Machine-learning estimates, not calculations

ML-predicted HSE06 gives Be on Zr's site next to Nb on Zr's site in monoclinic ZrO2 in P21/c a binding energy (positive if they attract) (Be_Zr(-2) + Nb_Zr(0) → Be_Zr–Nb_Zr(-2)) of 0.18 eV.
surrogate HSE06 gives the (As_O–V_O) defect complex in α-beryllium monoxide (remark: shallow levels aren't counted) a transition level above valence band (-1/-3) of 8.67 eV.